ML estimates for known or invented materials

Calculations on the (010) surface of SnCrO4 in No. 2 (from the bulk band edges) with ML-HSE06 yield an IP of 7.65 eV. With ML-r²SCAN, we obtain for Bi6Si2PSe3 in No. 12 a plasma frequency ωp of 4.14 eV. With ML-r2SCAN+rVV10, we obtain for InGaO3(0001) on BaF2(111), coincidence cell 2 (remark: this method failed a lab check) a work of separation of 0.82 J m-2. With ML-r2SCAN+rVV10 with HSE06 band edges, we obtain for C2/m As2Te3(201) on R-3m Ba3V2O8(01-12) a hole barrier from As2Te3 into Ba3V2O8 of 2.33 eV. Calculations on an a-Sc0.7Si0.3O1.65/GaN gate stack with ML-r2SCAN with hybrid band edges (remark: a learned potential made the glass; this method failed a lab check) yield an electron barrier from GaN into Sc0.7Si0.3O1.65 of 2.54 eV. With ML-r²SCAN, we obtain for the (010) surface of CuGd2S3I in No. 8 an IP of 5.16 eV. With ML-r2SCAN+rVV10, we obtain for RbCeTeSe in No. 160 an effective mass of electrons of 26.5 m0. With ML-r²SCAN, we obtain for Cs2NaAg3F12 in No. 148 a high-frequency relative permittivity of 2.56. Calculations on GaVO4 (gallium orthovanadate) in No. 63 with an ML model of an optimally tuned hybrid with spin-orbit coupling yield a predicted energy band gap of 5.62 eV. Calculations on Sn(100) on Sr-terminated SrZrO3(101) (orthorhombic perovskite structure) with ML-r2SCAN+rVV10 with HSE06 band edges yield an electron barrier height of 1.56 eV. Calculations on amorphous Ge0.15Sb0.11Te0.07Se0.67 with ML-r2SCAN+D3 (remark: a learned potential made the glass) yield a predicted band gap (tail states excluded) of 1.49 eV. With ML-r²SCAN, we obtain for LaTe on Si(110), with segregated Pt an interface energy E_int of 0.22 J m-2. Calculations on RbAs4O6At in No. 191 with ML-DD-r2SCANH with spin-orbit coupling yield a predicted energy band gap of 4.08 eV. Calculations on the (001) surface of VGa2 in No. 71 with ML-r²SCAN yield a surface formation energy of 1.42 J m-2. With ML-r²SCAN, we obtain for La4NiO6 in R-3c a Tr(κL)/3 of the isotopically pure material at 300 K (BTE, r2SCAN functional) of 2.59 W/(m K). With ML-r²SCAN, we obtain for Li2PoS3 in No. 14 a shear modulus G of 23.7 GPa. With ML-r2SCAN+rVV10, we obtain for Os(0001) on YAlO3(010) (orthorhombic perovskite structure) (remark: this method failed a lab check) a work of separation of 2.11 J m-2. Calculations on ScTaB2Pt10 in No. 2 with ML-r²SCAN yield a B0 of 240 GPa. Calculations on La5Y3Ge4 in No. 146 with ML-r²SCAN yield a shear modulus G of 27.4 GPa. With ML-r²SCAN, we obtain for the (100) surface of Ho3Si3O10F in No. 14 a surface formation energy of 1.05 J m-2. Calculations on the Hg0.5625Zn0.3125Mg0.125Se/GaSb0.125As0.875 heterojunction (substrate: AlAs0.5P0.5(001)) with ML-HSE06 + spin-orbit coupling (remark: this method failed a lab check) yield a hole barrier from Hg0.5625Zn0.3125Mg0.125Se into GaAs0.875Sb0.125 of -0.56 eV. Calculations on the (-211) surface of Bi3Cu4InW8O32 in No. 2 with ML-r²SCAN yield an IP of 5.50 eV. With ML-HSE06, we obtain for TaO2F in P6/mmm a predicted energy band gap of 4.46 eV. Calculations on Sc5InFePb3 in No. 123 with ML-r²SCAN yield a shear modulus G of 31.1 GPa.